Properties predicted by machine learning for real and hypothetical materials (not first-principles results)

Tl2CaCdF6 [P4/mmm]; ML-r2SCAN meta-GGA; estimated VBM–CBM gap: 4.5 eV
YScIr2Si4 [Immm]; ML-r2SCAN meta-GGA; estimated VBM–CBM gap: 0.0 eV
La3Cr2Ge3P3Rh4 [R3m]; ML-r2SCAN meta-GGA; estimated VBM–CBM gap: 0.0 eV
TiCu6Ni3B2 [R-3m]; ML-r2SCAN meta-GGA; estimated VBM–CBM gap: 0.0 eV